Estimated by a model fitted to DFT

* RuAl(110) on Nb-ended Nb2AlC(0001) (211 MAX structure): ML-estimated r2SCAN+rVV10 (remark: this method has passed no lab check, and failed one on pairs that react) W_sep 5.1 J m-2
* P63/mmc PtSn(10-11) on P4/mmm MnIr(110): ML-estimated r2SCAN+rVV10 W_sep 3.4 J m-2
* Fm-3m MgS(100) on C2/c YNbO4(010): ML-estimated r2SCAN+rVV10 W_sep 1.2 J m-2
* hexagonal SrAg₅(10-10)/cubic Ni(111) interface: ML-estimated r2SCAN+rVV10 W_sep 2.4 J m-2
* rhombohedral RbLaO₂(10-14)/trigonal AgScSe₂(10-14) interface: ML-estimated r2SCAN+rVV10 W_sep 1 J m-2
* hexagonal Tb(0001)/cubic Sc₃InN(110) interface: ML-estimated r2SCAN+rVV10 W_sep 2.3 J m-2
* P4/nmm ZrS(001) on I4/mmm OsAl2(001): ML-estimated r2SCAN+rVV10 (remark: this method failed a lab check: work of separation) W_sep 1.1 J m-2
* cubic TiRe(110)/orthorhombic CoGe₂(201) interface: ML-estimated r2SCAN+rVV10 W_sep 4.4 J m-2